## tellurium monoxide (space group P21)
ML-r²SCAN+rVV10 results
density: 5.8 g/cm³

## HgHf15O16 (space group P21/m)
ML-r2SCAN results
density: 12 g/cm³

## PdCo4Ga3 (space group P-1)
ML-r2SCAN results
density: 9 g/cm³

## Y5AlSe4 (space group I4/m)
ML-r2SCAN results
density: 5.3 g/cm³

## osmium disilicide (space group P-3)
ML-r2SCAN results
density: 10 g/cm³

## W2Ge (space group P6222)
ML-r2SCAN results
density: 16 g/cm³

## C20H20N2O8Zn (space group P-1)
ML-r²SCAN+rVV10 results
density: 1.7 g/cm³

## Sr2MgZn2Ge3Au2 (space group P-4m2)
ML-r2SCAN results
density: 7.5 g/cm³

## Sb2Co5Sn (space group Cmmm)
ML-r2SCAN results
density: 9.0 g/cm³

## Na3ErBi2Se6 (space group C2/m)
ML-r2SCAN results
density: 5.9 g/cm³

## Cs3Rb9B4Se12 (space group P1)
ML-r²SCANh results
density: 3.6 g/cm³

## La11Ti12Zn5BN3 (space group Cmcm)
ML-r2SCAN results
density: 5.9 g/cm³

## Hf3Cu3Si6Ir4 (space group P3)
ML-r2SCAN results
density: 12 g/cm³

## BaPd2B2 (space group I4/mmm)
ML-r2SCAN results
density: 6.9 g/cm³

## Tl2Si2O7 (space group Fd-3m)
ML-r2SCAN results
density: 8.5 g/cm³

## Ti30H28N6NiO4S2 (space group P-1)
ML-r²SCAN+rVV10 results
density: 4.5 g/cm³